Surrogate-model predictions

Formula & Functional & Remark & Work of separation [J/m²] \\
\hline
tetragonal CoGa$_3$(111)/hexagonal BeO(10-10) stack & estimated r2SCAN+rVV10 & this method failed a lab check: work of separation & 0.73 \\
monoclinic Ni$_3$Sn$_4$(100)/orthorhombic LiC(101) stack & estimated r2SCAN+rVV10 & this method failed a lab check: work of separation & 1.45 \\
Y(0001) in contact with SrVO$_3$(110) & estimated r2SCAN+rVV10 & this method has passed no lab check, and failed one on pairs that react & 2.71 \\
Na(110) on KBr(001) (rock salt structure) & estimated r2SCAN+rVV10 & this method failed a lab check: a work of adhesion's change between two substrates & 0.16 \\
hexagonal Ni$_3$N(10-11)/orthorhombic IrSi(101) stack & estimated r2SCAN+rVV10 & - & 4.29 \\
body-centered tetragonal In(001)/orthorhombic YGe(111) stack & estimated r2SCAN+rVV10 & - & 1.28 \\
hexagonal WN(10-10)/body-centered tetragonal In(101) stack & estimated r2SCAN+rVV10 & - & 0.91 \\
cubic CoSi$_2$(110)/monoclinic Ta$_2$O$_5$(100) stack & estimated r2SCAN+rVV10 & this method failed a lab check: work of separation & 1.01 \\
cubic Sc$_3$InN(111)/hexagonal Mg(10-11) stack & estimated r2SCAN+rVV10 & - & 2.04 \\
cubic Si(110)/cubic Xe(111) stack & estimated r2SCAN+rVV10 & - & 0.18 \\
cubic MgPd(110)/rhombohedral Ca$_2$AsI(0001) stack & estimated r2SCAN+rVV10 & this method failed a lab check: work of separation & 0.33 \\
Cmcm TaB(010) on Cmc21 Cs2S3(110) & estimated r2SCAN+rVV10 & this method failed a lab check: work of separation & 1.25 \\
cubic AuZn(100)/rhombohedral AgScO$_2$(01-12) stack & estimated r2SCAN+rVV10 & this method failed a lab check: work of separation & 1.52 \\
cubic V$_3$Si(111)/AuCu3-type TmIn$_3$(111) stack & estimated r2SCAN+rVV10 & - & 3.1 \\
Ce(001) on Ni2Si(101) (Co2Si structure) & estimated r2SCAN+rVV10 & this method has passed no lab check, and failed one on pairs that react & 3.54 \\
Fm-3m Co(100) on I-42d SiO2(001) & estimated r2SCAN+rVV10 & this method failed a lab check: work of separation & 2.24 \\
cubic InP(100)/tetragonal AgIn$_5$Se$_8$(001) stack & estimated r2SCAN+rVV10 & - & 1 \\
P4/mmm NbIr(110) on Pm-3m Ba3SnO(100) & estimated r2SCAN+rVV10 & - & 2.26 \\
cubic LaZn(110)/C15 YPt$_2$(100) stack & estimated r2SCAN+rVV10 & - & 2.9 \\
hexagonal NbSe$_2$(0001)/orthorhombic Ag$_3$Sn(001) stack & estimated r2SCAN+rVV10 & - & 0.86 \\
Cu₂SnTe₃(101) (Imm2) grown on BaSnF₆(112̄0) (R3̄) & estimated r2SCAN+rVV10 & this method failed a lab check: work of separation & 0.28 \\
pyrochlore La$_2$Zr$_2$O$_7$(110)/orthorhombic Sr$_2$SnS$_4$(100) stack & estimated r2SCAN+rVV10 & - & 0.83 \\
hexagonal Ti$_3$Se$_4$(10-10)/orthorhombic CaBr$_2$(010) stack & estimated r2SCAN+rVV10 & this method failed a lab check: work of separation & 0.5 \\
hexagonal BaAgP(10-10)/orthorhombic Te$_2$SO$_7$(010) stack & estimated r2SCAN+rVV10 & - & 0.76 \\
Fe(110) on Si-ended CoSi(111) (FeSi structure) & estimated r2SCAN+rVV10 & this method has passed no lab check, and failed one on pairs that react & 3.66 \\
fcc Rh(110)/rhombohedral NaTmS$_2$(10-14) stack & estimated r2SCAN+rVV10 & this method failed a lab check: work of separation & 2.12 \\
orthorhombic GeSe(001)/cubic GaN(110) stack & estimated r2SCAN+rVV10 & - & 1.03 \\
Zn(0001) in contact with IrO$_2$(110) & estimated r2SCAN+rVV10 & this method has passed no lab check, and failed one on pairs that react & 2.1 \\
cubic BaF$_2$(111)/rhombohedral RbLuS$_2$(10-11) stack & estimated r2SCAN+rVV10 & - & 0.42 \\
tetragonal WSi$_2$(001)/cubic K$_2$O(111) stack & estimated r2SCAN+rVV10 & this method failed a lab check: work of separation & 0.5 \\
Pa-3 RuS2(100) on Fm-3m Cs2TeBr6(100) & estimated r2SCAN+rVV10 & - & 0.31 \\
cubic MgAl$_2$O$_4$(100)/tetragonal BaTe$_3$(001) stack & estimated r2SCAN+rVV10 & - & 1.12 \\